* film of tetragonal CuMnAs (110) on hexagonal NaO (0001): ML-r2SCAN+rVV10 with HSE06 band edges (remark: this method failed a lab check) electron barrier height 2.22 eV
* film of cubic ZrB12 (110) on rhombohedral InSe (0001): ML-r2SCAN+rVV10 with HSE06 band edges (remark: this method failed a lab check) electron barrier height 0.18 eV